# Output of a DFT surrogate for known or invented materials

According to ML-r2SCAN+rVV10, BL CrSe (SG #194) (remark: this method failed a lab check) has a work of separation of 0.41 J/m².

According to ML-r2SCAN+rVV10, double-layer NbNi₂Te₂ (remark: this method failed a lab check) has a work of separation of 0.38 J/m².

At the ML-r2SCAN+rVV10 level, double-layer MnRuI₄ (remark: this method failed a lab check) shows a work of separation of 0.24 J/m².

At the ML-r2SCAN+rVV10 level, bilayer NbFeTe3 (remark: this method failed a lab check) shows a work of separation of 0.34 J/m².

At the ML-r2SCAN+rVV10 level, double-layer FeCoTe₄ (remark: this method failed a lab check) shows a work of separation of 0.57 J/m².

According to ML-r2SCAN+rVV10, bilayer V2O5 (remark: this method failed a lab check) has a work of separation of 0.43 J/m².

According to ML-r2SCAN+rVV10, bilayer AuCsCl4 (remark: this method failed a lab check) has a work of separation of 0.22 J/m².

According to ML-r2SCAN+rVV10, double-layer AlSnTe (remark: this method failed a lab check) has a work of separation of 0.23 J/m².

At the ML-r2SCAN+rVV10 level, bilayer NiBr2 (remark: this method failed a lab check) shows a work of separation of 0.22 J/m².

At the ML-r2SCAN+rVV10 level, double-layer NiGa₂Se₄ (remark: this method failed a lab check) shows a work of separation of 0.27 J/m².

At the ML-r2SCAN+rVV10 level, double-layer Bi₂S₅ (remark: this method failed a lab check) shows a work of separation of 0.38 J/m².

At the ML-r2SCAN+rVV10 level, double-layer TaFeSe₃ (remark: this method failed a lab check) shows a work of separation of 0.31 J/m².

At the ML-r2SCAN+rVV10 level, double-layer NbCrSe₅ (remark: this method failed a lab check) shows a work of separation of 0.41 J/m².

At the ML-r2SCAN+rVV10 level, double-layer NiS₂ (remark: this method failed a lab check) shows a work of separation of 0.45 J/m².

According to ML-r2SCAN+rVV10, double-layer RbPbAsO₃F(OH) (remark: this method failed a lab check) has a work of separation of 0.45 J/m².

At the ML-r2SCAN+rVV10 level, bilayer VOI2 (remark: this method failed a lab check) shows a work of separation of 0.26 J/m².

At the ML-r2SCAN+rVV10 level, double-layer BiPS₃ (remark: this method failed a lab check) shows a work of separation of 0.25 J/m².

According to ML-r2SCAN+rVV10, double-layer ZnAl₂S₄ (remark: this method failed a lab check) has a work of separation of 0.45 J/m².

At the ML-r2SCAN+rVV10 level, double-layer ScAgSe₂S₆ (remark: this method failed a lab check) shows a work of separation of 0.29 J/m².

At the ML-r2SCAN+rVV10 level, double-layer V₂CS₂ (remark: this method failed a lab check) shows a work of separation of 0.40 J/m².

According to ML-r2SCAN+rVV10, double-layer VBr₂ (remark: this method failed a lab check) has a work of separation of 0.21 J/m².

At the ML-r2SCAN+rVV10 level, double-layer GeSbS (remark: this method failed a lab check) shows a work of separation of 0.28 J/m².

According to ML-r2SCAN+rVV10, double-layer CdAsSe₃ (remark: this method failed a lab check) has a work of separation of 0.27 J/m².

At the ML-r2SCAN+rVV10 level, double-layer Zn₂In₂S₅ (remark: this method failed a lab check) shows a work of separation of 0.52 J/m².

According to ML-r2SCAN+rVV10, bilayer GaAs (remark: this method failed a lab check) has a work of separation of 0.34 J/m².

At the ML-r2SCAN+rVV10 level, bilayer NbPdTe5 (remark: this method failed a lab check) shows a work of separation of 0.36 J/m².

At the ML-r2SCAN+rVV10 level, double-layer Sc₂CAt₂ (remark: this method failed a lab check) shows a work of separation of 0.27 J/m².

At the ML-r2SCAN+rVV10 level, double-layer ZrTe₂ (remark: this method failed a lab check) shows a work of separation of 0.32 J/m².

At the ML-r2SCAN+rVV10 level, double-layer TiTaS₄ (remark: this method failed a lab check) shows a work of separation of 0.34 J/m².

According to ML-r2SCAN+rVV10, double-layer AcTe₂S (remark: this method failed a lab check) has a work of separation of 0.37 J/m².

At the ML-r2SCAN+rVV10 level, double-layer AgGaP₂Se₆ (remark: this method failed a lab check) shows a work of separation of 0.27 J/m².

According to ML-r2SCAN+rVV10, double-layer LiNH₃I (remark: this method failed a lab check) has a work of separation of 0.27 J/m².